Surrogate-model predictions for known or invented materials (not calculations)

- Ge5Si11 (P1, #1), Ga_Ge: ML-r²SCAN with HSE06 band edges (remark: further charges may be stable) (0/-) CTL above the VBM 0.01 eV
- Co(0001)/delafossite-structured CuAlO2(01−12) interface: ML-r²SCAN+rVV10 with HSE06 band edges Schottky barrier Φn 1.79 eV